# Output of a DFT surrogate for real and hypothetical materials (not simulated directly)

Calculations on a-Ge₀.₆₅Al₀.₂₅Y₀.₁O₁.₃₅N₀.₃₂ with ML-r²SCAN (remark: a learned potential made the glass) yield an estimated Eg including tail states of 3.06 eV.
With ML-HSE, we obtain for a-TiO₂–SiO₂–La₂O₃ (54.5 mol% TiO₂, 38.5 mol% SiO₂, 7 mol% La₂O₃) (remark: a learned potential made the glass) an estimated Eg including tail states of 4.41 eV.
Calculations on a-Ge₄Si₂₅Se₂₄S₄₇ (at.%) with ML-r²SCAN+D3 (remark: a learned potential made the glass) yield an estimated band gap excluding tail states of 2.53 eV.
With ML-HSE, we obtain for amorphous As28Si12Ga9Te42Se9 (remark: a learned potential made the glass) an estimated band gap excluding tail states of 1.62 eV.
With ML-HSE, we obtain for a-TeO₂–La₂O₃ (78.8 mol% TeO₂, 21.2 mol% La₂O₃) (remark: a learned potential made the glass) an estimated Eg including tail states of 3.84 eV.
With ML-HSE, we obtain for a-SiO₂–Y₂O₃–La₂O₃ (59.2 mol% SiO₂, 25.4 mol% Y₂O₃, 15.5 mol% La₂O₃) (remark: a learned potential made the glass) an estimated Eg including tail states of 5.65 eV.
Calculations on a-Si₀.₉₆Mg₀.₀₄O₁.₆N₀.₂₄ with ML-r²SCAN (remark: a learned potential made the glass) yield an estimated Eg including tail states of 4.11 eV.
With ML-HSE, we obtain for a-Ge₁₅As₂₈Sb₁₄Te₃₅Se₈ (at.%) (remark: a learned potential made the glass) an estimated band gap excluding tail states of 1.42 eV.
Calculations on a-Ge₈As₂₈Te₁₄Se₅₀ (at.%) with ML-HSE (remark: a learned potential made the glass) yield an estimated band gap excluding tail states of 2.01 eV.
With ML-HSE, we obtain for a-Mg₀.₅₄Si₀.₄₆O₁.₁₂N₀.₂₃ (remark: a learned potential made the glass) an estimated Eg including tail states of 4.35 eV.
With ML-HSE, we obtain for amorphous Ge20S27Ga53 (remark: a learned potential made the glass) an estimated band gap excluding tail states of 1.99 eV.
Calculations on amorphous Si50Sr43Ti7 oxynitride with 21% N with ML-HSE (remark: a learned potential made the glass) yield an estimated Eg including tail states of 3.82 eV.